Estimated by a model fitted to DFT

According to estimated r²SCAN+rVV10, potassium magnesium fluoride (100) (Pm-3m) on a barium antimonate (10-12) (P-31m) substrate has a work of separation of 0.88 J/m². According to estimated r²SCAN+rVV10, lanthanum(001) in contact with niobium carbide (110) (remark: this method has passed no lab check, and failed one on pairs that react) has a work of separation of 3.51 J/m². According to estimated r²SCAN+rVV10, tantalum carbide (100) (Fm-3m) on a Ce₂N₂Se(01-11) (P-3m1) substrate (remark: this method failed a lab check: work of separation) has a work of separation of 1.43 J/m². At the estimated r²SCAN+rVV10 level, V₃B₂(201) (P4/mbm) on a scandium fluoride (110) (Pm-3m) substrate (remark: this method failed a lab check: work of separation) shows a work of separation of 1.43 J/m². According to estimated r²SCAN+rVV10, Pd(111) on B-ended YB2(0001) (aluminium diboride structure) (remark: this method has passed no lab check, and failed one on pairs that react) has a work of separation of 4.94 J/m². At the estimated r²SCAN+rVV10 level, Pm-3m AuZn(100) on C2/c Ta2O5(111) (remark: this method failed a lab check: work of separation) shows a work of separation of 1.14 J/m². At the estimated r²SCAN+rVV10 level, I41md NbP(103) on I-42d AgAlS2(101) (remark: this method failed a lab check: work of separation) shows a work of separation of 0.95 J/m². According to estimated r²SCAN+rVV10, technetium(0001) (P6₃/mmc) on a zirconia(101) (P4₂/nmc) substrate (remark: this method failed a lab check: work of separation) has a work of separation of 1.88 J/m². According to estimated r²SCAN+rVV10, Ti₃Se₄(10-10) (P6₃/m) on a Nb₂Se₃(10-1) (P2₁/m) substrate has a work of separation of 1.61 J/m². At the estimated r²SCAN+rVV10 level, TmAu(100) (Pm-3m) on a gadolinium tantalate (11-1) (P2/c) substrate (remark: this method failed a lab check: work of separation) shows a work of separation of 1.96 J/m². At the estimated r²SCAN+rVV10 level, niobium(110) (Im-3m) on a zirconium pentatelluride (021) (Cmcm) substrate shows a work of separation of 2.35 J/m². According to estimated r²SCAN+rVV10, nickel diantimonide (010) (Pnnm) on a potassium auride oxide (110) (Pm-3m) substrate (remark: this method failed a lab check: work of separation) has a work of separation of 0.6 J/m². According to estimated r²SCAN+rVV10, TmAu(111) (Pm-3m) on a V₆C₅(0001) (P3₁12) substrate has a work of separation of 3.55 J/m². At the estimated r²SCAN+rVV10 level, Y(0001) on MgF2(100) (rutile structure) (remark: this method failed a lab check: a work of adhesion's change between two substrates) shows a work of separation of 0.79 J/m². According to estimated r²SCAN+rVV10, Pt₃Si(110) (C2/m) on a silver subfluoride (01-11) (P-3m1) substrate has a work of separation of 1.97 J/m². According to estimated r²SCAN+rVV10, vanadium(110) (Im-3m) on a magnesium(0001) (P6₃/mmc) substrate has a work of separation of 2.61 J/m². According to estimated r²SCAN+rVV10, strontium orthovanadate (01-12) (R-3m) on a zirconia(111) (Fm-3m) substrate has a work of separation of 0.93 J/m². At the estimated r²SCAN+rVV10 level, P4/mbm YB4(001) on R-3c GaF3(01-12) (remark: this method failed a lab check: work of separation) shows a work of separation of 3.05 J/m². According to estimated r²SCAN+rVV10, cobalt aluminide (110) in contact with ruthenium dioxide (100) (remark: this method has passed no lab check, and failed one on pairs that react) has a work of separation of 3.17 J/m². According to estimated r²SCAN+rVV10, Fm-3m Au(111) on Cmc21 K2Se3(100) (remark: this method failed a lab check: work of separation) has a work of separation of 0.84 J/m². At the estimated r²SCAN+rVV10 level, gold(111) (Fm-3m) on a praseodymium hexaboride (111) (Pm-3m) substrate shows a work of separation of 1.85 J/m². According to estimated r²SCAN+rVV10, dicobalt boride (101) (I4/mcm) on a lanthanum monotelluride (100) (Fm-3m) substrate has a work of separation of 2.23 J/m². According to estimated r²SCAN+rVV10, nickel disilicide (111) (Fm-3m) on a hafnium monosilicide (001) (Pnma) substrate has a work of separation of 2.88 J/m². At the estimated r²SCAN+rVV10 level, ruthenium(10-11) (P6₃/mmc) on a gold(100) (Fm-3m) substrate shows a work of separation of 3.52 J/m². At the estimated r²SCAN+rVV10 level, niobium-tin(100) (Pm-3n) on an AuZn(111) (Pm-3m) substrate shows a work of separation of 3.26 J/m². According to estimated r²SCAN+rVV10, Ba₅Ta₄O₁₅(0001) (P-3m1) on a strontium zinc oxide (001) (Pnma) substrate has a work of separation of 0.73 J/m². According to estimated r²SCAN+rVV10, Ba₃SnO(110) (Pm-3m) on a CoGa(110) (Pm-3m) substrate has a work of separation of 1.11 J/m². According to estimated r²SCAN+rVV10, Ca₃BiN(110) (Pm-3m) on a thorium oxytelluride (001) (P4/nmm) substrate has a work of separation of 0.6 J/m². According to estimated r²SCAN+rVV10, potassium telluride (110) (Fm-3m) on a lanthanum ferrite (100) (Pnma) substrate has a work of separation of 0.87 J/m². At the estimated r²SCAN+rVV10 level, dicalcium germanide (001) (Pnma) on a cadmium telluride (111)B (F-43m) substrate shows a work of separation of 1.23 J/m². According to estimated r²SCAN+rVV10, Cmcm YGe(010) on Pm-3m ZrIr3(110) has a work of separation of 4.46 J/m². According to estimated r²SCAN+rVV10, chromium dioxide (110) (P4₂/mnm) on an indium tantalate (11-1) (P2/c) substrate (remark: this method failed a lab check: work of separation) has a work of separation of 0.99 J/m².